Learned estimates of DFT results for real and hypothetical materials (not calculations)

We ran ML-r²SCAN+rVV10 on Sr₂SnS₄ (010) (Ama2) deposited on CdSe (101̄0) (P6₃mc) and found that its shortest interfacial contact distance is 2.60 Å.

When AgF₆Sb₂ (#2) is calculated with ML-DFT (r2SCAN), the estimated V(dE_g/dV) is 0.75 eV.

We ran ML-DFT (r2SCAN) on Ca₆Ru₅ (#139) and found that its E(lowest non-FM order) − E(FM) is -2 meV per magnetic atom.

We ran ML-r²SCAN+U on AsCu₂O₇V (#9) and found that its estimated V(dE_g/dV) is 1.41 eV.

We ran ML-r²SCAN+rVV10 on Ag2CaGeSe2S2 (C2) and found that its estimated energy gap including spin-orbit interaction is 0.68 eV.

We ran ML-DFT (r2SCAN) on Be₃Li₆O₁₆Si₂Sn₃ (#146) and found that its valence-band separation E_v1 − E_v2 is 0.005 eV.

When AgBa₂Sr₆ (#225) is calculated with ML-DFT (r2SCAN), the lowest-energy plasmon is 3.9 eV.

When C₄PdTi₆ (#63) is calculated with ML-DFT (r2SCAN), the T_vis of a 10 nm film is 28.4 %.

When BiBr₄Cs (#10) is calculated with ML-r²SCAN+rVV10, the valence-band separation E_v1 − E_v2 is 0.250 eV.

When MoO₄Zn (#14) is calculated with ML-DFT (r2SCAN), the largest gap in the phonon spectrum is 288 cm^-1.

When RbLi(NO3)2 (Pc) (at 300 K) is calculated with ML-DFT (r2SCAN), the phononic part of the thermal conductivity is 0.68 W/(m·K).

When CrGe₂Mn (#26) is calculated with ML-DFT (r2SCAN), the highest spin moment in any atom-centred sphere is 3.26 μB.